Crystal & Space group & System & Theory & Remark & Result \\
\hline
Mo$_{3}$S$_{38}$W$_{17}$ & Imm2 & (110) facet & ML-r2SCAN meta-GGA & - & surface energy 1.00 J/m2 \\
TaMoN on GaP(001) & - & - & ML-r2SCAN with HSE06 band edges & this method failed a lab check & electron barrier 1.13 eV \\
Ga$_{2}$Ge$_{3}$In & P6/mmm & single Ga ↔ In site swap, charge: 0 & ML-r2SCAN meta-GGA & - & energy to exchange two nearby atoms 0.12 eV \\
palladium diarsenide (100) on indium antimonide (110) & - & - & ML-r2SCAN+rVV10 & this method failed a lab check & work of separation 0.89 J/m² \\